# A fitted model's guesses (not calculations)

The (0001) surface of Sr2Pt3O8 (R-3m) (from the bulk band edges) was studied in ML-r2SCAN meta-GGA, where its VBM depth below vacuum equals 2.26 eV.